# ML estimates for possibly hypothetical materials (not first-principles results)

Compound  Space group  Case  Functional  Remark  Result
WSSe monolayer (S side down) on a Ti2CCl2 electrode  -  -  ML-r²SCAN+rVV10  -  unrelaxed separation energy per unit area 0.29 J/m^2
amorphous As15Ge27Sb4Ti54  -  -  ML-r²SCAN+rVV10  a learned potential made the glass  Young's modulus (Y) 112 GPa
amorphous Ta42Si30Hf28 oxide  -  -  ML-r²SCAN+rVV10  a learned potential made the glass  mass density ρm 6.33 g/cc
BeSn3Te4  P6422  -  ML-r²SCAN+rVV10  -  estimated band gap 0.49 eV
K0.5Ag0.5Nb0.5Sb0.5O3/KTaO3 heterojunction (substrate: KTaO3(001))  -  -  an ML model of a dielectric-dependent hybrid + spin-orbit coupling  this method failed a lab check  conduction-band offset (KTaO3 minus K0.5Ag0.5Nb0.5Sb0.5O3) -0.44 eV
Ca1 Na4 Se6 Sn2  P-62m, hexagonal  -  ML-r2SCAN  -  hole mass 1.46 m_0
Zn0.375Hg0.625Se/Ga0.8125In0.1875Sb heterojunction (substrate: GaSb(001))  -  -  ML-HSE06 + spin-orbit coupling  this method failed a lab check  valence-band offset (Hg0.625Zn0.375Se minus In0.1875Ga0.8125Sb) -0.86 eV
Mg2 Mo1 O5  Aem2, orthorhombic  -  ML-HSE06  -  ion-clamped dielectric constant 3.12
C9H5N3  P2_1/c, monoclinic  O_N  ML-HSE06  further charges may be stable  transition level ε(+/0) measured from the VBM 1.21 eV
SrTi0.5Sn0.5O3/KTaO3 heterojunction (substrate: K0.5Ag0.5NbO3(001))  -  -  an ML model of a dielectric-dependent hybrid + spin-orbit coupling  this method failed a lab check  valence-band offset (SrSn0.5Ti0.5O3 minus KTaO3) -0.12 eV
hexagonal NbN(10-12) on a rock-salt HoS(100) substrate  -  -  ML-r²SCAN+rVV10  this method failed a lab check  work of separation 2.38 J/m^2
monolayer GaTe on Sc(10-10)  -  -  ML-r²SCAN+rVV10 with HSE06 band edges  this method failed a lab check  Schottky barrier Φn 1.24 eV
ordered Rb0.5Na0.125Li0.375NO3  P2_1, monoclinic  -  ML-HSE06  -  ion-clamped dielectric constant 2.12
Mg2FeTaO6  R3  -  ML-r²SCAN+U  without LO-TO splitting  highest optical phonon frequency at Γ 786 cm^-1
Ca2 N4 Sr1 W1  Pbca, orthorhombic  -  ML-HSE06  -  estimated band gap 3.77 eV
B2 Ca1 O8 Si2  P-1, triclinic  -  ML-r2SCAN  -  shear modulus 97 GPa